Estimates, from a fitted model

# ML-estimated band gap [eV]; ML-estimated zero-frequency dielectric constant; ML-estimated formation enthalpy [eV per atom]; ML-estimated atomic volume Ω [Å³]
Ce5Si3N9 2.79 20.1 -1.74 13.9
Ba3.8Ca0.2O9S2 5.32 10.3 -2.73 16.8
Ca2SmIn7S14 1.80 19.3 -1.18 22
La2TiCO7 3.75 19.4 -3.18 12.9
Ba0.99Mn0.01S3 2.41 11.3 -1.30 25
Mg2SbN3 2.76 9.3 -0.56 13.4
SiAg2HgO4 2.15 10.4 -1.30 14.0
Eu2TeSe 2.08 11.8 -2.11 33